Estimates, from a fitted model

Columns: ML-estimated Debye temperature θ_D [K]; ML-estimated average atomic volume [Å³]
Si2AgP3 (F-43m): 397, 18.8
Li$_{0.3}$TaS$_{1.85}$Se$_{0.15}$: 259, 18.6
MnAgGe: 251, 16.8
Ta$_{0.94}$Re$_{0.06}$ (Im$\bar{3}$m): 266, 17.8
TbSiAs$_{3}$ (Pbca): 285, 22
Fe0.25Zn0.75F2 (P42/mnm): 419, 11.8
ErOsAl (P$\bar{6}$2m): 257, 18.5
Fe$_{0.59}$Ni$_{0.41}$: 379, 11.8
Ti(Sb$_{3}$Ni)$_{4}$: 275, 22
Ca4Ni3H12: 549, 9.4
Sm2Fe2Se5: 226, 22
LuSnS$_{2}$: 224, 24
Ba$_{2}$V$_{4}$H$_{2}$W$_{2}$O$_{17}$: 326, 13.1
In$_{1.1495}$Ga$_{0.0605}$Te$_{2}$: 160, 35
Ag$_{2}$HgBr$_{4}$: 92.3, 29
CaZnAs: 297, 22
YMnP: 398, 17.8
Te$_{4}$C$_{2}$Se: 131, 29
Rb$_{3}$P$_{11}$H$_{9}$N$_{3}$: 230, 18.6
YMnSe3: 240, 23
SrAgGe$_{3}$: 276, 22
Na$_{2}$TeH$_{4}$O$_{6}$: 387, 10.5
YZnS$_{3}$: 314, 22
VFe$_{2}$Ni: 448, 11.7
NbAlRh$_{2}$: 343, 14.7
Ni$_{12}$Pd$_{7}$: 366, 12.4
Sm$_{3}$Ag$_{4}$Sb$_{4}$: 217, 24
Sr$_{2}$Mn$_{2}$Cu$_{0.97}$Co$_{0.03}$As$_{2}$O$_{2}$: 259, 17.3
Sn$_{0.95}$Sb$_{0.05}$: 186, 28
LuIn$_{0.95}$Si$_{0.05}$Pd: 211, 20
CsK$_{3}$C$_{3}$O$_{12}$: 237, 16.1
Na3BeGaSi2O8: 518, 12.2